Predictions of a model fitted to DFT for real and hypothetical materials:

ML-r²SCAN+rVV10 gives non-crystalline Cr0.17Ge0.19Sb0.2Se0.44 (remark: a learned potential made the glass) a density of 5.07 g/cm³.
an ML model of a dielectric-dependent hybrid + spin-orbit coupling predicts that the β-AlIn0.25Ga0.75O3/β-Al0.25In0.25Ga1.5O3 heterojunction, pseudomorphic on β-Al1.5In0.25Ga0.25O3(001) (remark: this method failed a lab check) has a hole barrier from the first layer into the second of -0.16 eV.
an ML model of a learned potential predicts that non-crystalline Ta0.53Si0.31Ti0.16O2.26 has a density of 4.89 g/cm³.
ML-r²SCAN predicts that a (111)-oriented CaZrIr2 surface (space group Fm-3m, cubic) has a surface energy of 1.60 J/m².
ML-r²SCAN gives a (011)-oriented dimolybdenum phosphide surface (space group P21/m, monoclinic) an adsorption energy of H by r2SCAN of -0.94 eV.
ML-r²SCAN+rVV10 with HSE06 band edges predicts that an Au(001)/Ca-terminated CaZrO3(010) stack has an electron barrier of 2.83 eV.
ML-r²SCAN with HSE06 band edges gives Pr substituting for Tb in alpha-diterbium trisulfide (at the chemical potential limit most favorable to the defect) (remark: further charges may be stable) a formation energy with Fermi level in mid gap of 0.06 eV.
ML-r²SCAN predicts that Al with As in solid solution (800 K) has a free energy of segregation to grain boundaries of -0.46 eV.